Approximate values from a learned model for possibly hypothetical materials (not simulated directly)

* InAlVF6 [P312], (0001) surface, from the bulk band edges: ML-HSE06 E_vac − E_VBM 4.80 eV
* (221) CoTl2LiF6 surface [Fm-3m, #225], from the bulk band edges: ML-r2SCAN+rVV10 E_vac − E_VBM 6.75 eV
* (001) In2SrP2 surface [P2_1/m, #11], from the bulk band edges: ML-HSE06 E_vac − E_VBM 4.07 eV
* (10-10) SrSHBr surface [P6_3mc, #186], from the bulk band edges: ML-HSE06 E_vac − E_VBM 7.02 eV